# Neural-network predictions

Co5Ga3 (I-4m2) / ML-r2SCAN meta-GGA / T_Debye: 427 K
Sc2Ni2In (P4/mbm, No. 127) / ML-r2SCAN meta-GGA / interband contribution to ε_2 at 1 eV: 38.4
CrRuAs (P-62m, No. 189) / ML-r2SCAN meta-GGA / spin polarisation at the Fermi level: 19 %
CaMn2Bi4O12 (P1, No. 1) / ML-r2SCAN+U shifted to the HSE06 gap / static refractive index n(0): 2.47